Machine-learning estimates, not calculations

| Compound | Symmetry | System | Method | Result |
|---|---|---|---|---|
| alpha-quartz SiO2 | P3221 | K on Si's site next to Sb on Si's site | ML-HSE06 | binding energy (positive if bound) for p-type limit, E_F = E_v 0.24 eV |
| anatase TiO2 | - | Li-Cr pair (Li_i–Cr_i) | estimated HSE06 | binding energy (positive if bound) for Cr_i[0] + Li_i[+] ⇌ (Cr_i-Li_i)[+] 0.16 eV |
| InGaZnO4 | P2/m | O-Si pair (O_i–Si_Ga), an ordered alloy | ML-HSE06 | binding energy (positive if bound) for neutral pair from neutral constituents 0.47 eV |
| AlN | - | Cl-Re pair (Cl_i–Re_Al) | surrogate HSE06 | binding energy (positive if bound) for Re_Al[+] + Cl_i[+] ⇌ (Re_Al-Cl_i)[2+] 0.19 eV |